Machine-learning estimates, not calculations

According to estimated r2SCAN+rVV10, PdCoO2(01-15)/HfSi2(021) has a W_sep of 3.29 J/m². According to estimated r2SCAN+rVV10, TiTc(110)/trigonal SiO2(10-10) (remark: this method failed a lab check: work of separation) has a W_sep of 3.29 J/m². At the estimated r2SCAN+rVV10 level, AgMg(110)/TiN(001) (remark: this method has passed no lab check, and failed one on pairs that react) shows a W_sep of 1.17 J/m². At the estimated r2SCAN+rVV10 level, V2GaC(10-10)/Au(110) shows a W_sep of 2.43 J/m². According to estimated r2SCAN+rVV10, P63/mmc Nb4AlC3(0001) on I4/mmm In(110) has a W_sep of 2.91 J/m². At the estimated r2SCAN+rVV10 level, P21/m TaSe3(10-2) on I41/amd WB(001) shows a W_sep of 1.23 J/m². According to estimated r2SCAN+rVV10, ThGe(100)/V2AlC(10-10) has a W_sep of 1.76 J/m². At the estimated r2SCAN+rVV10 level, Au(111)/KAlF4(102) (remark: this method failed a lab check: work of separation) shows a W_sep of 0.27 J/m². At the estimated r2SCAN+rVV10 level, Nb3Pt(100)/BaMg2P2(0001) (remark: this method failed a lab check: work of separation) shows a W_sep of 2.31 J/m². At the estimated r2SCAN+rVV10 level, LaZn5(0001)/SrTe(100) (remark: this method failed a lab check: work of separation) shows a W_sep of 0.86 J/m². According to estimated r2SCAN+rVV10, C2/m CuAl(10-1) on Fm-3m Ar(100) (remark: this method failed a lab check: work of separation) has a W_sep of 0.18 J/m². According to estimated r2SCAN+rVV10, Sc(0001)/Sr-terminated SrSnO3(010) (remark: this method failed a lab check: a work of adhesion's change between two substrates) has a W_sep of 1.75 J/m². According to estimated r2SCAN+rVV10, Zr3AlN(021)/PdAs2(100) has a W_sep of 3.29 J/m². According to estimated r2SCAN+rVV10, Cd(10-11)/TaIr3(100) has a W_sep of 3.29 J/m². At the estimated r2SCAN+rVV10 level, NiAl(110)/cubic HfO2(110) (remark: this method failed a lab check: work of separation) shows a W_sep of 1.46 J/m². At the estimated r2SCAN+rVV10 level, P63/mmc Re(0001) on P63/mmc La(0001) shows a W_sep of 3.3 J/m². According to estimated r2SCAN+rVV10, P-4m2 InGaSb2(100) [zincblende (110)] on R-3m RbYS2(10-14) has a W_sep of 0.41 J/m². According to estimated r2SCAN+rVV10, α-W(111)/MgAu(110) has a W_sep of 2.9 J/m². According to estimated r2SCAN+rVV10, Fm-3m SnTe(100) on Pmn21 Te2SO7(010) has a W_sep of 0.22 J/m². According to estimated r2SCAN+rVV10, Mo(110)/Al(111) has a W_sep of 4.29 J/m². According to estimated r2SCAN+rVV10, Cu(111)/VSi-terminated V3Si(001) (remark: this method has passed no lab check, and failed one on pairs that react) has a W_sep of 3.62 J/m². At the estimated r2SCAN+rVV10 level, SrSnO3(010)/BaWO4(001) shows a W_sep of 1.34 J/m². According to estimated r2SCAN+rVV10, Ba2ZnN2(001)/MgAl2C2(0001) has a W_sep of 1.13 J/m². At the estimated r2SCAN+rVV10 level, ScVO4(101)/tetragonal BaTiO3(110) shows a W_sep of 1.37 J/m².